Formula  Symmetry  Functional  Result
AgCa2IO6  P21/c  ML-r²SCAN  hole effective mass mh* 3.0 m_0
Sr2NiHfS5  Cmc21  ML-r²SCAN  hole effective mass mh* 1.5 m_0
Rb2HBO4·2H2O  P21/c  ML-r²SCAN  hole effective mass mh* 23 m_0
NaY9Sc3HgO19  C2/m  ML-r²SCAN+rVV10  hole effective mass mh* 9 m_0
KBaYTeO6  F-43m  ML-r²SCAN  hole effective mass mh* 2.5 m_0
Au2HfF8  P-3m1  ML-r²SCAN  hole effective mass mh* 2.4 m_0
Cs2Cd2Po2S  C2/m  ML-r²SCAN+rVV10  hole effective mass mh* 0.8 m_0
RaB2O4  P21  ML-r²SCAN+rVV10  hole effective mass mh* 6 m_0
Ca4Cd2Br9Cl3  C2/m  ML-r²SCAN+rVV10  hole effective mass mh* 3.1 m_0
CaCuF4  I41/a  ML-r²SCAN  hole effective mass mh* 30 m_0
Al4BrN3O16  P-1  ML-r²SCAN+rVV10  hole effective mass mh* 7 m_0
SrCuMn2O5  P2/c  ML-r²SCAN+U  hole effective mass mh* 5 m_0
Rb3RuO4  P4122  ML-r²SCAN  hole effective mass mh* 34 m_0
FeTi2TaO8  Pmma  ML-r²SCAN  hole effective mass mh* 2.1 m_0
KAgSiAs2  Cmme  ML-r²SCAN+rVV10  hole effective mass mh* 0.4 m_0
SrPbS3  Pnma  ML-r²SCAN  hole effective mass mh* 0.8 m_0
KUI4Br2  C2  ML-r²SCAN+rVV10  hole effective mass mh* 3.0 m_0
Mn15O20F6  Fm-3m  ML-r²SCAN+U  hole effective mass mh* 3 m_0
Ca3Y2Si3O12  Ia-3d  ML-r²SCAN, averaged at 300 K, over all directions  ⟨mh*⟩ 4 m_0
InGaF6  R-3  ML-r²SCAN  hole effective mass mh* 7 m_0
SrPdO2  Cmcm  ML-r²SCAN+U  hole effective mass mh* 1.6 m_0
Na5NdMo4O16  I41/a  ML-r²SCAN  hole effective mass mh* 14 m_0
KIn3Cl6  P21/c  ML-r²SCAN+rVV10  hole effective mass mh* 4 m_0
K3Pb2NpS6  C2/m  ML-r²SCAN+rVV10  hole effective mass mh* 2.1 m_0
Ba3NaAlNi7F24  P-31c  ML-r²SCAN+U  hole effective mass mh* 23 m_0
Ag2TaPO6  Fm-3m  ML-r²SCAN  hole effective mass mh* 2.2 m_0
Ca4As2Se  Fd-3m  ML-r²SCAN+rVV10  hole effective mass mh* 3.0 m_0
FeCr2PtO6  P1  ML-r²SCAN+U  hole effective mass mh* 7 m_0
Li3SbS3  C2  ML-r²SCAN, without spin-orbit coupling, averaged at 300 K, over all directions  ⟨mh*⟩ 1.5 m_0
NiGa2Se4  P1  ML-r²SCAN+rVV10  hole effective mass mh* 1.6 m_0
K2CuVSe2S2  P-42m  ML-r²SCAN  hole effective mass mh* 1.4 m_0
Rh2WO6  P-31m  ML-r²SCAN  hole effective mass mh* 2.1 m_0